Surrogate-model predictions

crystal & method & remark & work of separation [J/m²] \\
\hline
NbB₂ (112̄0) (P6/mmm)/IrO₂ (100) (P4₂/mnm) interface & surrogate r2SCAN+rVV10 & - & 3.6 \\
Ca (111)/GeO₂ (100) (rutile structure) interface & surrogate r2SCAN+rVV10 & this method failed a lab check: a work of adhesion's change between two substrates & 2.5 \\
Ti (101̄0) (P6₃/mmc)/RuO₂ (101) (P4₂/mnm) interface & surrogate r2SCAN+rVV10 & - & 7.2 \\
P63/mmc Hf3Al3C5(0001) on I4/mcm CuAl2(110) & surrogate r2SCAN+rVV10 & - & 2.6 \\
RaF₂ (111) (Fm3̄m)/Cu₂HgGeS₄ (110) (I4̄2m) interface & surrogate r2SCAN+rVV10 & - & 1.1 \\
LaRh₂ (111) (Fd3̄m)/Sb₂Te₂Se (0001) (R3̄m) interface & surrogate r2SCAN+rVV10 & this method failed a lab check: work of separation & 1.4 \\
SrTl (100) (Pm3̄m)/Ir (100) (Fm3̄m) interface & surrogate r2SCAN+rVV10 & - & 3.4 \\
K (110)/Ti-ended Ti₅Si₃ (0001) (Mn5Si3 type) interface & surrogate r2SCAN+rVV10 & this method has passed no lab check, and failed one on pairs that react & 0.8 \\
Pnma ThS2(001) on Fm-3m SrF2(111) & surrogate r2SCAN+rVV10 & - & 0.9 \\
Pm-3n Nb3Pt(110) on I4/mcm Nb5Ge3(110) & surrogate r2SCAN+rVV10 & - & 4.7 \\
P63/mmc Re(10-11) on Fm-3m NaCl(110) & surrogate r2SCAN+rVV10 & this method failed a lab check: work of separation & 0.6 \\
MgIn₂S₄ (100) (Fd3̄m)/BaHI (001) (P4/nmm) interface & surrogate r2SCAN+rVV10 & - & 0.2 \\